All values below are estimates from a machine-learned model of what the named method would give, not calculations or measurements. Some random noise has been added.

Within ML-estimated DFT (r2SCAN), the dopant segregation energy (positive if the dopant prefers the semiconductor interior to every interface site) for B on the Si sublattice at the Hf5Si3/SiGe(110) interface (remark: an idealized interface) comes to about -1.2 eV.
The ML-estimated DFT (r2SCAN) data give the segregation energy per dopant atom for the Na_i defect at an interface site in the TiSi (FeB type)/SiGe(110) stack (remark: an idealized interface) as about -0.69 eV.
Entry for a single Nb interstitial at the buried interface of Ti3Pt5-covered Si(110) (remark: an idealized interface): ML-estimated DFT (r2SCAN) energy of segregation (dopant at the optimal interface site minus dopant in the semiconductor) = -2.5 eV.
The ML-estimated DFT (r2SCAN) prediction for the segregation energy of the Pt3In/Si(001) interface with a substitutional S atom (remark: an idealized interface) is -2.0 eV.
Result for the Fe interstitial at the junction of Zn (hcp) and Ge(001) (remark: an idealized interface), ML-estimated DFT (r2SCAN) level, segregation energy (final minus initial energy as the dopant leaves the semiconductor interior for the best interface site): -2.26 eV.
Using ML-estimated DFT (r2SCAN), we find that the minimum segregation energy (interface minus semiconductor interior, at the most favourable site) for the Ni interstitial at the junction of PtGe2 and Si(001) (remark: an idealized interface) is about -1.4 eV.
